Rough figures, taken from calculations and perturbed at random

When the Zr–Y complex (Zr_Hf–Y_Hf) in m-hafnium(IV) oxide is calculated with approximate hybrid DFT (HSE06) (remark: the host may rearrange around Y_Hf(+1)), the E_b (> 0 is attractive) for Y_Hf• + Zr_Hf× ⇌ (Y_Hf–Zr_Hf)• is -0.05 eV.
When the vacancy–Si complex (V_O–Si_Al) in α-aluminum(III) oxide (R-3c) is calculated with approximate hybrid DFT (HSE06) (remark: Si_Al–v_O(-3) can rearrange into a lower defect; Si_Al–v_O can rearrange into a lower defect; some electrons of Si_Al(-3) may be the host's own), the E_b (> 0 is attractive) for Si_Al′′′ + V_O× ⇌ (Si_Al–V_O)′′′ is 3 eV.
When the Cu–Zr complex (Cu_i–Zr_Si) in alpha-quartz silicon(IV) oxide is calculated with approximate hybrid DFT (HSE06), the E_b (> 0 is attractive) for p-type limit, E_F = E_v is 0.47 eV.